Note: every value here is a machine-learned estimate of the named method's result; none was calculated or measured. Some random noise has been added.

Our ML-predicted HSE06 estimate of the association energy (> 0 is attractive) for neutral pair from neutral constituents for a vanadium interstitial defect next to an Ag interstitial defect in diamond-cubic germanium (Fd-3m) is 1.2 eV.
We consider interstitial Na trapped by a vacancy whose nearest neighbours include four Al in Ge, for which the ML-predicted HSE06 trapping energy (energy released when the neutral cluster binds one more neutral interstitial) is about 0.87 eV.
The ML-predicted HSE06 functional places the capture energy (drop in energy on adding one neutral interstitial to the neutral cluster) for interstitial Al bound to a complex of one vacancy and one Sn on adjoining lattice sites in diamond cubic elemental silicon at 4.6 eV.
At the ML-predicted HSE06 level, the binding energy of the complex for neutral pair from neutral constituents (positive means attraction) for the Zr-Cd pair (ZrSi–CdSi) in elemental silicon is 1.4 eV.
When a hydrogen atom occupying a silicon lattice site adjacent to an interstitial copper atom (H_{Si}–Cu_{i}) in zinc-blende Si0.5Ge0.5 (F-43m, ordered alloy) is treated with ML-predicted HSE06, the Eb for neutral defects (> 0 is attractive) is about 3.00 eV.
With the ML-predicted HSE06 functional, the E_b (neutral pair from neutral constituents, positive = bound) for Ba on Ge's site next to Be on Ge's site in diamond-cubic Ge (Fd-3m) works out to 1.8 eV.
If ML-predicted HSE06 is used for the cobalt–palladium complex (Co_Ge–Pd_i) in diamond-cubic Ge, the resulting complex binding energy (neutral pair from neutral constituents, isolated defects minus complex) is about 1.5 eV.
System: the Nb_Ge–Ni_i center in zincblende Si0.5Ge0.5 (F-43m, alloy in an ordered configuration); functional: ML-predicted HSE06; binding energy (energy cost of separating the pair) for neutral pair from neutral constituents: 2.5 eV.
Question: For a pair made of substitutional Y on the Si site and an interstitial Co atom (Y_Si–Co_i) in zinc-blende Si0.5Ge0.5 (ordered arrangement of the alloy atoms), what is the binding energy (neutral pair from neutral constituents, positive if bound) in ML-predicted HSE06? Answer: 2.1 eV.
The trapping energy (energy released when the neutral cluster binds one more neutral interstitial) obtained with ML-predicted HSE06 for the Zn4V complex in diamond cubic Si with an extra Al atom between lattice sites attached is about 3.3 eV.
Within ML-predicted HSE06, the binding energy (positive if they attract) (between neutral defects) for Ru_Ge-Mn_i in α-Ge comes to about 1.4 eV.
The predicted trap binding energy (last interstitial only, all species neutral, positive if trapped) for a single C3V defect in silicon with one Fe atom in an interstitial position attached, using ML-predicted HSE06, is 2.4 eV.
In the ML-predicted HSE06 description of La replacing Ge paired with interstitial Ru (La_Ge–Ru_i) in zincblende SiGe (ordered alloy), the complex binding energy (neutral pair from neutral constituents, positive means attraction) is about 2.7 eV.
Using ML-predicted HSE06, we find that the total neutral-cluster binding energy for a dopant-vacancy complex of composition BeN3V in Si is 8.78 eV.
We consider the Mn-Cr pair (Mn_Si–Cr_Si) in zincblende SiGe (F4̄3m, no. 216, modeled as an ordered alloy), for which the ML-predicted HSE06 association energy for neutral defects (energy released on pairing) is 0.6 eV.
Going by ML-predicted HSE06, the binding energy (positive if they attract) (between neutral defects) for a pair made of vanadium in an interstitial position and vanadium in an interstitial position in diamond-cubic germanium should be 2.10 eV.
Turning to the Nb–Nb complex (Nb_i–Nb_i) in Ge, the ML-predicted HSE06 binding energy (energy cost of separating the pair) for neutral defects amounts to 1.70 eV.
